Machine-learning estimates, not calculations

[ML-estimated r2SCAN+rVV10] P-3m1 Cs2PtC2(10-10)/P4mm BaTiO3(110) interface: ideal work of separation = 0.43 J/m2